# ML estimates for materials that may not exist

W(110)/Hf-terminated SrHfO3(101) / ML-r2SCAN+rVV10 (remark: this method failed a lab check) / interfacial work of separation 1.9 J m-2
a-ZrO2/crystalline MoW interface / ML-DFT (r2SCAN) (remark: a learned potential made the glass; this method failed a lab check) / effective workfunction Φ_eff 4.0 eV
cubic BaCaFeSi6Rh in Im-3m / ML-DFT (PBEsol) / bulk modulus B 101 GPa
monolayer Bi2Se3 on Al(110) / ML-r2SCAN+rVV10 with HSE06 band edges (remark: this method failed a lab check) / Φ_Bn -0.8 eV
orthorhombic BeCaBaTe3 in Pnma / ML-r2SCAN+rVV10 / effective mass of electrons 0.5 mₑ
Au(111)/B-terminated ScB2(0001) / ML-r2SCAN+rVV10 (remark: this method failed a lab check) / interfacial work of separation 2.9 J m-2
Fm-3m Co2FeAl(100) on Pcca BiGaO3(001) / ML-r2SCAN+rVV10 with HSE06 band edges (remark: this method failed a lab check) / Φ_Bn 0.8 eV
a-Si17.9Al14.9La3.6O63.6 / an ML model of a learned potential / mass per unit volume 2.9 g/cc
(100) tetragonal Co2ZrHfSb2 surface in P-4m2 / ML-r2SCAN+rVV10 / surface energy γ 2.2 J m-2
KNaAu2Br4Cl4 in Cm / ML-r2SCAN+rVV10 / m_h* 2.8 mₑ
(113) tetragonal Ir2CsP2 surface in P4/mmm / ML-r2SCAN+rVV10 / workfunction 3.2 eV
BaZrSb2O6 in P-3m1 / ML-r2SCANh / static dielectric constant ε_0 11